Surrogate-model predictions

Task: estimate the estimated hybrid DFT (HSE06) result for a pair made of a substitutional Se impurity at the N site and the Ga self-interstitial (Se_N–Gaᵢ) in hexagonal GaN.
Answer: binding energy Eb for Se_N⁺ + Gaᵢ³⁺ ⇌ (Se_N-Gaᵢ)⁴⁺ (positive means attraction) -1.31 eV